Learned estimates of DFT results for possibly hypothetical materials (not first-principles results).

Crystal, Space group, Theory, Transverse sound speed [km/s]
Sr2AlReO6, Fm-3m, ML-r2SCAN+U, 3.73